Estimates, from a fitted model

Columns: ML-estimated bulk modulus [GPa]; ML-estimated melting temperature [K]; ML-estimated volume per atom [Å³]; ML-estimated linear coefficient of thermal expansion [10⁻⁶/K]; ML-estimated thermal conductivity k [W/m·K]
TbGa$_3$B$_4$O$_{12}$ is 179 1500 9.54 6.9 4.70
GdB2 is 148 2300 12.44 7.9 30.3
Bi2SI is 36.0 800 32.7 18.4 0.68
NdO$_2$ is 156 2400 13.93 11.9 4.62
Nd$_4$Eu$_3$N$_3$O$_{18}$ is 109 1500 12.96 11.0 2.19
Mn6 Nd1 Si6 is 151 1600 13.45 10.9 5.5
SrMgO$_2$ is 112 2200 13.43 12.1 5.7
ScH$_{11}$Cl$_2$O$_6$ is 22.6 510 10.69 25.8 1.62
CeBAu$_3$ is 112 1400 18.03 12.7 15.9
ordered GeS$_{0.8}$Se$_{0.2}$ is 38.0 870 21.0 13.8 1.43
NbGaMoC is 204 2000 13.53 8.3 21.1
Pt$_{0.6}$Ni$_{0.4}$N$_2$ is 280 1300 9.15 6.4 42.2
tetragonal MgNi$_2$SiB$_2$ (space group I4/mmm) is 166 1500 10.76 9.8 26.4
K$_2$SBr$_6$ is 16.4 770 30.6 38.7 0.71
YRu$_4$As$_{12}$ is 133 1500 17.92 9.1 3.47
Mg$_{0.08}$In$_{0.92}$ is 40.5 440 25.6 27.9 36.8
MnGaFe3 is 131 1400 12.52 13.0 10.0
Pt2Mo3N is 376 1900 13.36 7.3 12.5
ZnS$_{0.96}$O$_{0.04}$ is 79 1800 19.49 7.1 9.8
Na$_{0.75}$Li$_{0.25}$H is 22.6 760 12.72 50.9 4.48
GdLaO$_3$ is 135 2500 15.52 10.1 2.12
Hf3Cu2Si3 is 153 2000 15.77 9.6 22.7
RhBiO$_3$ is 164 1400 12.34 9.0 3.80
O$_9$Pt$_3$Y$_2$ is 196 1900 12.08 6.7 8.0